{"formula": "strontium yttrium aluminum telluride (Sr2YAlTe5)", "sg": "Cmc21", "xc": "ML-DFT-HSE06", "estimated bandgap energy [eV]": 1.73}
{"formula": "amorphous Sn59Ge24Zr17 oxide", "xc": "ML-r²SCAN+rVV10", "remark": "a learned potential made the glass", "Young's modulus (Y) [GPa]": 114}
{"formula": "film of SrCN2(01-12) (R-3m) on BaSnO3(110) (Pm-3m), lattice match 3", "xc": "ML-r²SCAN+rVV10", "remark": "this method failed a lab check", "work of interfacial separation [J/m2]": 1.23}
{"formula": "Tl2Ca3Cl8", "sg": "C2/m", "xc": "ML-r²SCAN+rVV10", "hole effective mass mh* [m0]": 2.55}
{"formula": "amorphous Si60Ta29Ti11 oxynitride with 17% N", "xc": "an ML model of a learned potential", "ρ [g/cm³]": 3.98}
{"formula": "(S8)3(AsH3)", "sg": "R3m", "xc": "ML-DFT-HSE06", "estimated bandgap energy [eV]": 3.17}
{"formula": "Nb4BSe5", "sg": "C2/m", "xc": "ML-DFT-r2SCAN", "resistivity ρ at 300 K [μΩ cm]": 112}
{"formula": "intermetallic MgMnIn", "sg": "P42/mmc", "xc": "ML-DFT-r2SCAN", "free-carrier plasma frequency [eV]": 3.48}
{"formula": "amorphous Pb56Mo24La11W9 oxide", "xc": "ML-r²SCAN+rVV10", "remark": "a learned potential made the glass", "E_form [eV atom⁻¹]": -2.03}
{"formula": "2L-NbO2I", "xc": "ML-r²SCAN+rVV10", "remark": "this method failed a lab check", "interlayer separation energy [J/m2]": 0.267}
{"formula": "amorphous Ta-Sc-O-N (cation ratio Ta:Sc = 68:32, N/(N+O) = 0.23)", "xc": "ML-DFT-HSE06", "remark": "a learned potential made the glass", "estimated band gap Eg including band-tail states [eV]": 3.61}
{"formula": "tin zirconium oxide (SnZrO3)", "sg": "Pc", "xc": "ML-r²SCAN+rVV10", "formation energy [eV atom⁻¹]": -2.79}